| formula | space group | theory | result |
|---|---|---|---|
| Zn3TiO5 | Pmn21 | ML-r2SCANh | ε_∞ 4.19 |
| Zn2Ti3O8 | C2/m | ML-HSE06 | ε_∞ 4.66 |
| triclinic Lu3La5S12 | P1, #1 | ML-r²SCAN | ε_∞ 6.50 |
| TlGaS3 | P21/c | ML-r²SCAN | ε_∞ 5.98 |
| monoclinic ordered As2Te1.5S1.5 | Pc, #7 | ML-r2SCAN and r2SCAN+rVV10 | ε_∞ 18.3 |
| monoclinic Cs2(SH)I | P21/m, #11 | ML-HSE06 | ε_∞ 2.84 |
| monoclinic InTaSe4 | C2/c, #15 | ML-r²SCAN | ε_∞ 9.4 |
| trigonal SrCaGa3Sn2Te4 | P-31m, #162 | ML-r²SCAN | ε_∞ 11.5 |
| triclinic Gd4Sc3BiTe3Se9 | P-1, #2 | ML-r2SCAN and HSE06 | ε_∞ 8.2 |
| CaPb2UO6 | P21/c | ML-r²SCAN | ion-clamped dielectric constant (r²SCAN) 5.15 |
| rhombohedral arsenic(III) sulfide | R-3m, #166 | ML-r2SCAN and r2SCAN+rVV10 | ε_∞ 19.5 |
| Pr2O2Se | P-3m1 | ML-r²SCAN | ε_∞ 5.25 |
| orthorhombic LaBiO2Cl2 | C2221, #20 | ML-r²SCAN | ion-clamped dielectric constant (r²SCAN) 4.56 |
| orthorhombic Cr2In2Hg3Se6S3 | Pmma, #51 | ML-r2SCAN and r2SCAN+rVV10 | ε_∞ 9.6 |
| monoclinic ZrO(CrO4) | C2/c, #15 | ML-r²SCAN | ε_∞ 4.20 |
| tetragonal Ba3ZrMnO7 | P4/mcc, #124 | ML-PBE0 | ε_∞ 4.84 |
| cubic thallium niobate | Pm-3m, #221 | ML-r2SCANh | ε_∞ 7.35 |
| tetragonal CsRb2Ca2Br7 | I4/mmm, #139 | ML-r²SCAN | ion-clamped dielectric constant (r²SCAN) 2.74 |
| orthorhombic Mg7(CN2)6(OH)F | Imm2, #44 | ML-r²SCAN | ion-clamped dielectric constant (r²SCAN) 2.95 |
| RaGeF6 | R-3 | ML-HSE06 | ε_∞ 2.23 |
| Sr2Ge5Ti3O18 | P-6 | ML-r²SCAN | ε_∞ 3.76 |
| Be2Ti3O8 | Cmm2 | ML-HSE06 | ε_∞ 4.75 |
| orthorhombic AuCu2TaO2S2 | Cmm2, #35 | ML-r²SCAN | ion-clamped dielectric constant (r²SCAN) 6.64 |
| monoclinic PtMg2Si2O8 | P21/c, #14 | ML-HSE06, on the structure from r2SCAN | ε_∞ 3.25 |
| triclinic ordered AgGe6Pd2Se4.5S4.5 | P-1, #2 | ML-r²SCAN | ion-clamped dielectric constant (r²SCAN) 12.4 |
| Zn3Cr4(PO4)6 | R-3m | ML-HSE06 | ε_∞ 3.23 |
| LaP3N6 | P21/m | ML-HSE06 | ε_∞ 4.72 |
| V2GaAsO9 | P21/m | ML-r²SCAN | ε_∞ 4.58 |
| triclinic CoH4C6O3 | P-1, #2 | ML-r²SCAN | ε_∞ 3.26 |
| monoclinic Ag(NH3)I | P21/m, #11 | ML-r2SCAN and r2SCAN+rVV10 | ε_∞ 3.88 |
| monoclinic FrAgO | Pm, #6 | ML-r²SCAN | ε_∞ 3.96 |
| ErSc3(BO3)4 | P21 | ML-r²SCAN | ε_∞ 3.51 |